Formula & Symmetry & Case & Functional & Remark & Result \\
\hline
tetragonal Ca₇HgMo₈O₃₂ (calcium mercury molybdenum oxide) & I-4 & - & ML-DFT-r2SCAN & - & elastic stiffness C33 137 GPa \\
tetragonal intermetallic CrNi₂ZnCu₄ & I4/mmm & - & ML-DFT-r2SCAN & - & electronic density of states at the Fermi level N(EF) 0.44 per eV per atom \\
monoclinic Sn₂Bi₆AsP₂O₆ & C2/m & - & ML-r2SCAN+rVV10 & - & solar energy absorption of an opaque layer 59 % \\
cubic intermetallic TiFe₃Pt₄ & Im-3m & - & ML-DFT-r2SCAN & - & reflectance at the dip 56 % \\
monoclinic Cs₂UBr₄Cl₂ & C2/m & - & ML-r2SCAN+rVV10 & - & density of states effective mass of holes 9 m0 \\
monoclinic Fr₃KSnO₄ (francium potassium tin oxide) & Cc & - & ML-DFT-r2SCAN & - & magnetic moment per atom 0.00 μB per atom \\
rhombohedral Ho₃InO₆ (holmium indium oxide) & R-3 & holmium-site vacancy & ML-r2SCAN with HSE06 band edges & further charges may be stable; 4f levels left out & (+/0) charge transition level below the CBM 3.9 eV \\
rhombohedral intermetallic Cr₄Pt₅Sn₆ & R3m & - & ML-DFT-r2SCAN & - & absorptive part of the interband relative permittivity at 5 eV 9 \\
SnHfCo11 & C2/m & - & ML-DFT-r2SCAN & - & absorptive part of the interband relative permittivity at 5 eV 6.8 \\
SrSnRh2Fe4 & R-3m & - & ML-DFT-r2SCAN & - & figure of merit ρ0λ 18 ×10⁻¹⁶ Ω m² \\
rhombohedral Cd₃VBr₈ (cadmium vanadium bromide) & R-3m & - & ML-r2SCAN+U+rVV10 & - & mh* (∥ c) 14 m0 \\
hexagonal Ta₈In₂GaAgS₁₆O₂ & P6₃/mmc & - & ML-DFT-r2SCAN & - & hydrostatic pressure coefficient of the energy gap -11 meV/GPa \\
rhombohedral BaCaPo₂ & R-3m & - & ML-r2SCAN+rVV10 shifted to the HSE06 gap & - & ideal solar cell efficiency for a 0.5 μm thick absorber with direct absorption only 12 % \\
triclinic La₃Cu₂Ni₂Ge₇ (lanthanum copper nickel germanide) & P-1 & - & ML-DFT-r2SCAN & - & theoretical density 7.4 g cm⁻³ \\
PuTaO4 & P2/c & - & ML-r2SCAN shifted to the HSE06 gap & - & zero-frequency electronic refractive index 2.1 \\
monoclinic Cd₃H₄IrF₁₅ & P2₁/c & - & ML-r2SCAN+U+rVV10 & - & T_ord (mean field) 2.3 K \\
hexagonal intermetallic ScNi₁₂ & P6₃/m & - & ML-DFT-r2SCAN & - & cohesive energy of the solid 4.7 eV/atom \\
ScAl2N3 & Pca21 & - & ML-DFT-r2SCAN & - & vibrational contribution to the free energy at 298 K 73 meV/atom \\
Ca(HSeO3)2·H2O & P-1 & (001) surface, from the bulk band edges & ML-DFT-HSE06 & - & electron affinity χ 1.9 eV \\
tetragonal Ba₂Sr₂BiSbO & I4mm & - & ML-r2SCAN and r2SCAN+rVV10 & - & highest polar LO phonon frequency 298 cm^-1 \\
monoclinic K₁₅H₃₅Ru₃Rh₂ & P2₁ & T/K = 300 & ML-DFT-r2SCAN & - & frequency below which phonons contribute 90% of κL 77 cm^-1 \\
trigonal intermetallic ScMgAu₂Ga₂ & P-3m1 & - & ML-DFT-r2SCAN & - & elastic stiffness C33 111 GPa \\
K2Li2CaBr6 & C2/m & - & ML-r2SCAN+rVV10 & - & splitting of the top two valence bands 0.03 eV \\
tetragonal SrLa₂PdAs (strontium lanthanum palladium arsenide) & P4/mmm & - & ML-r2SCAN+rVV10 & - & minimum plasma energy ħω_p 2.4 eV \\
monoclinic Mn₅SnO₈ (manganese tin oxide) & C2 & - & ML-r2SCAN+U & - & elastic stiffness C12 121 GPa \\
Ba2SrSc3F15 & P21/c & - & ML-r2SCAN shifted to the HSE06 gap & - & Abbe no. 89 \\
AcAg(SO4)2 & P-1 & - & ML-DFT-r2SCAN & - & modulus of elasticity 61 GPa \\
monoclinic Ca₂Hf₃Mn₂IrSe₁₂ & C2/m & - & ML-DFT-r2SCAN & - & bulk modulus B 45 GPa \\
triclinic Ta₃V₃N₁₀ (tantalum vanadium nitride) & P-1 & - & ML-r2SCAN shifted to the HSE06 gap & - & absorption threshold for vertical transitions at α = 10 μm⁻¹ 2.1 eV \\
triclinic Zr₂V₄FeB₁₃ (zirconium vanadium iron boride) & P-1 & - & ML-DFT-r2SCAN & - & unscreened plasma energy (minimum over polarisation directions) 2.7 eV \\
monoclinic intermetallic V₃Pd₇ & C2/m & - & ML-DFT-r2SCAN & - & figure of merit ρ0λ 20 ×10⁻¹⁶ Ω m² \\
tetragonal C₂₅H₂₀Cl₄O₈S₄Ge & I-4 & - & ML-r2SCAN+rVV10 shifted to the HSE06 gap & - & birefringence (λ = 589 nm) 0.11 \\